Provenance: each value below was estimated by a machine-learned model emulating the named method, and none was calculated or measured. Some random noise has been added.

For the interfacial segregation energy for the Sb_Si substitutional defect sitting between the amorphous Ti0.8Si0.2O2 film and the SiGe(001) surface (remark: an idealized interface; a learned potential made the glass), the estimated r2SCAN value is about -0.18 eV.
Estimated pair binding energy for Ca substituting for Ti adjacent to the Au-on-Sr substitution in tetragonal SrTiO3 (remark: all defects neutral) (estimated HSE06): about 0.1 eV.
The estimated HSE06 result for the binding energy (cost of moving the two defects far apart, all species neutral) of a pair of adjacent defects in Cu2O comprising the Zr interstitial and W occupying one Cu site is 0.8 eV.
According to estimated HSE06, the pair binding energy (neutral charge states, negative if unbound) for Se on the O sublattice immediately neighbouring the Al_i defect in monoclinic HfO2 equals about -0.09 eV.
At the estimated HSE06 level, the binding energy (cost of moving the two defects far apart, all species neutral) for substitutional Cu on the C site and a single P atom replacing C in adjacent positions in the C lattice is 3.64 eV.
The estimated r2SCAN+rVV10 result for the relaxed work of separation of BaO-ended BaZrO3(001) (cubic perovskite structure) coated with Sr(001), with N at 5.7 atoms per nm² at the boundary (remark: this method failed a lab check: a work of adhesion's change between two substrates) is about 0.4 J/m².
According to estimated r2SCAN+rVV10, the separation energy per unit area (after relaxation, impurity kept on the side that minimizes the energy) for Ag(001) on Ga2O3(100) (β-gallia structure) with Zr at 0.44 monolayer coverage between them (remark: this method failed a lab check: a work of adhesion's change between two substrates) equals about 1.6 J/m2.
Entry for Pd at an interstitial site located at the Ge(001)/Sc boundary (remark: an idealized interface): estimated r2SCAN segregation energy (dopant energy at the best interface site minus that inside the semiconductor) = -2.2 eV.
Modelling an extra S atom between lattice sites located at the Ge(111)/Y5Ge3 boundary (remark: an idealized interface) with estimated r2SCAN, one finds that the bulk-to-interface transfer energy (dopant energy at the best interface site minus that in the semiconductor) is -5.8 eV.
Turning to Ir(111) deposited over 6.0e14 atoms/cm² of O on OsB2(110) (ruthenium diboride structure) (remark: not checked against measurements), the estimated r2SCAN work of separation (relaxed, with the impurity staying on whichever surface gives the lower energy) amounts to 1.24 J/m2.
